Predictions of a model fitted to DFT (not simulated directly):

Q: What does ML-r2SCAN+rVV10 with HSE06 band edges give for the fcc Pt(111)/cubic BaZrO3(100) interface (remark: this method failed a lab check)?
A: The electron barrier height is 2.34 eV.

Task: estimate the ML-r2SCAN+rVV10 with HSE06 band edges result for the CsCl-type YbIn(111)/rhombohedral CdCN2(01-12) interface (remark: this method failed a lab check).
Answer: electron barrier height 1.37 eV

Q: What does ML-r2SCAN+rVV10 with HSE06 band edges give for the β′-TaRu(101)/cubic KZnF3(110) interface (remark: this method failed a lab check)?
A: The electron barrier height is 1.86 eV.

Q: What does ML-r2SCAN+rVV10 with HSE06 band edges give for the cubic TaC(100)/monoclinic BiO2(11-1) interface (remark: this method failed a lab check)?
A: The electron barrier height is 0.36 eV.

Q: What does ML-r2SCAN+rVV10 with HSE06 band edges give for P63/mmc AuSn(10-10) on Fm-3m PbS(110) (remark: this method failed a lab check)?
A: The electron barrier height is -0.16 eV.

Q: What does ML-r2SCAN+rVV10 with HSE06 band edges give for P-62m Pd2Si(0001) on P21/c Pb2O3(100) (remark: this method failed a lab check)?
A: The electron barrier height is 0.46 eV.

Q: What does ML-r2SCAN+rVV10 with HSE06 band edges give for the hexagonal Ru(10-10)/tetragonal TlSe(211) interface (remark: this method failed a lab check)?
A: The electron barrier height is 0.15 eV.

Task: estimate the ML-r2SCAN+rVV10 with HSE06 band edges result for Fm-3m DyH2(111) on Fm-3m CaS(100), fit 2 (remark: this method failed a lab check; 4f levels left out).
Answer: electron barrier height 0.35 eV